| Formula | Theory | Remark | ΔEf [eV/atom] |
|---|---|---|---|
| Ni59Ir18P15Ta8 metallic glass | ML-r2SCAN | a learned potential made the glass | -0.23 |
| a-Ga41Ge38As21 | ML-r2SCAN+rVV10 | a learned potential made the glass | -0.01 |
| a-Si0.77H0.23 (density 2.068 g/cm³) | ML-r2SCAN+rVV10 | a learned potential made the glass | 0.23 |
| amorphous Y48Zr34P18 oxide | ML-r2SCAN+rVV10 | a learned potential made the glass | -3.58 |
| amorphous B47N29H14Si10 at 2.801 g/cm³ | ML-r2SCAN+rVV10 | a learned potential made the glass | -0.38 |
| a-HfO2-SiO2-Y2O3-Nb2O5 (molar ratio 51.9:40:5.4:2.7) | ML-r2SCAN+rVV10 | a learned potential made the glass | -3.39 |
| a-Bi2O3-Ta2O5-Al2O3 (molar ratio 48:48:4) | ML-r2SCAN+rVV10 | a learned potential made the glass | -2.38 |
| a-Si0.66Ca0.18Zr0.16O0.84N0.66 | ML-r2SCAN+rVV10 | a learned potential made the glass | -2.29 |
| a-Na2O-P2O5-Al2O3 (molar ratio 58:28:14) | ML-r2SCAN+rVV10 | a learned potential made the glass | -2.55 |
| a-K2O-GeO2 (molar ratio 63.9:36.1) | ML-r2SCAN+rVV10 | a learned potential made the glass | -1.92 |
| a-SnO2-Ga2O3-ZrO2 (molar ratio 61.1:27.4:11.5) | ML-r2SCAN+rVV10 | a learned potential made the glass | -2.01 |
| amorphous In44Ca30Ga26 oxide | ML-r2SCAN+rVV10 | a learned potential made the glass | -2.20 |
| a-Ta0.77K0.23O1.41N0.42 | ML-r2SCAN+rVV10 | a learned potential made the glass | -2.55 |
| amorphous Si80Fe20 oxynitride with 50% N | ML-r2SCAN+rVV10 | a learned potential made the glass | -1.80 |
| a-Ta50N29Si21 (density 2.783 g/cm³) | ML-r2SCAN+rVV10 | a learned potential made the glass | -0.47 |
| amorphous Al65Bi16Mo14Nb5 oxide | ML-r2SCAN+rVV10 | a learned potential made the glass | -2.77 |
| Co68P18Fe14 metallic glass | ML-r2SCAN | a learned potential made the glass | -0.10 |
| a-Hf85Te9N6 (density 2.672 g/cm³) | ML-r2SCAN+rVV10 | a learned potential made the glass | -0.08 |
| a-Ta2O5-ZrO2-Sc2O3 (molar ratio 46:41.3:12.7) | ML-r2SCAN+rVV10 | a learned potential made the glass | -3.30 |
| Ni83Ti17 metallic glass | ML-r2SCAN | a learned potential made the glass | -0.15 |
| Fe85Ta8B7 metallic glass | ML-r2SCAN | a learned potential made the glass | 0.11 |
| a-Se55As29Sn16 | ML-r2SCAN+rVV10 | a learned potential made the glass | -0.13 |
| Fe54B39Ni7 metallic glass | ML-r2SCAN | a learned potential made the glass | -0.04 |
| a-As57Al23Sb20 | ML-r2SCAN+rVV10 | a learned potential made the glass | -0.25 |
| amorphous Ge49Se13Te38 | ML-r2SCAN+rVV10 | a learned potential made the glass | 0.03 |
| amorphous Ag68Si32 oxide | ML-r2SCAN+rVV10 | a learned potential made the glass | -1.61 |
| amorphous Ni83P11Si6 oxide | ML-r2SCAN+rVV10 | a learned potential made the glass | -1.82 |
| a-Al2O3-Y2O3-ZrO2 (molar ratio 63.2:25.5:11.3) | ML-r2SCAN+rVV10 | a learned potential made the glass | -3.44 |
| a-ZnO-SnO2-Al2O3 (molar ratio 54.7:40:5.3) | ML-r2SCAN+rVV10 | a learned potential made the glass | -1.83 |
| amorphous Si91H9 at 2.258 g/cm³ | ML-r2SCAN+rVV10 | a learned potential made the glass | 0.27 |
| a-Ta2O5-Y2O3 (molar ratio 83:17) | ML-r2SCAN+rVV10 | a learned potential made the glass | -3.16 |
| a-Si75H20Zn5 (density 2.388 g/cm³) | ML-r2SCAN+rVV10 | a learned potential made the glass | 0.25 |